* junction between β-(AlxGa1−x)2O3 (x = 0.375) and β-Al0.25In0.5Ga1.25O3, coherently strained to (001)-oriented β-Ga2O3: an ML model of a dielectric-dependent hybrid with spin–orbit coupling (remark: this method failed a lab check) CBO (β-Al0.25In0.5Ga1.25O3 − β-Al0.75Ga1.25O3) -0.82 eV
* junction between β-AlxIn1−xGaO3 (x = 0.75) and β-(AlxGa1−x)2O3 (x = 0.75), coherently strained to (−201)-oriented β-Al0.75In0.25GaO3: an ML model of a dielectric-dependent hybrid with spin–orbit coupling (remark: this method failed a lab check) CBO (β-Al1.5Ga0.5O3 − β-Al0.75In0.25GaO3) 0.65 eV